Machine-learning estimates for real and hypothetical materials (not calculations)

crystal  symmetry  system  theory  lattice thermal diffusivity [mm²/s]
triclinic Y4Zr3O12  P-1  evaluated at temperature T = 300 K  ML-r²SCAN  2.71